Estimated by a model fitted to DFT

* rutile germanium dioxide in P4₂/mnm, interstitial iron next to a silicon dopant on an oxygen site (Feᵢ–Si_O): surrogate HSE06 (remark: shallow levels aren't counted) (0/−1) defect level above the top of the valence band 3.64 eV
* 2H-molybdenum disulfide, molybdenum-on-sulfur antisite defect next to a germanium dopant on a molybdenum site (Mo_S–Ge_Mo): ML-predicted HSE06 complex binding energy for (Ge_Mo–Mo_S)⁰ formed from Ge_Mo⁻¹ + Mo_S⁺¹ (positive = bound) 1.41 eV